# Surrogate-model predictions for real and hypothetical materials

BaZrO3(100) with a hexagonal C(0001) overlayer, fit 2
functional: ML-r2SCAN+rVV10
remark: this method failed a lab check
work of separation: 0.43 J/m²

amorphous SiO2–HfO2 dielectric stack incorporating a layer of Be–Mo–O with cation fractions of 75% Be and 25% Mo
functional: ML-DFT (r2SCAN)
remark: a learned potential made the glass; this method failed a lab check; the HfO2 is largely crystalline
threshold shift: 0.077 V

interface of Ga0.75In0.25As with In0.25Al0.6875Ga0.0625As0.5625Sb0.4375, strained to In0.375Al0.625As (001)
functional: ML-HSE06 + spin-orbit coupling
remark: this method failed a lab check
electron barrier from the first layer into the second: 0.82 eV

amorphous B36Al29P27H8 at 2.852 g/cm³
functional: ML-r2SCAN+rVV10
remark: a learned potential made the glass
formation energy: -0.01 eV/atom